Predictions of a model fitted to DFT for known or invented materials (not simulated directly)

We ran ML-DFT (r2SCAN) on BiW on amorphous HfSiO4 (remark: a learned potential made the glass) and found that its unrelaxed Wad is 0.1 J m⁻². We ran ML-r2SCAN+rVV10 on ML α-In2Se3 (octahedral In down) contacted by Y (0001) and found that its work per unit area to rigidly separate the interface is 6.1 J m⁻². We ran ML-r2SCAN+D3 on glassy As40Se10S50 (at.%) (remark: a learned potential made the glass) and found that its formation energy per atom (ΔEf) is 0.0 eV per atom. When C12H12Cl2N2Zn (space group P-1) is calculated with ML-r2SCAN+rVV10, the modulus of elasticity in shear is 5 GPa. We ran ML-DFT (r2SCAN) on melt-quenched amorphous Co81Nb12B7 (at.%) (remark: a learned potential made the glass) and found that its formation energy per atom (E_form) is 0.1 eV per atom. We ran ML-DFT (r2SCAN) on ZrSc2CdIn4 (space group R-3m) and found that its formation enthalpy is -0.4 eV per atom. When melt-quenched amorphous Fe88Cr2P10 (at.%) is calculated with ML-DFT (r2SCAN) (remark: a learned potential made the glass; the modulus is about 15% above a fully relaxed glass's), the E is 145 GPa. We ran ML-DFT (r2SCAN) on V5Mo4Co (space group P4/mmm, No. 123) and found that its bulk modulus is 224 GPa.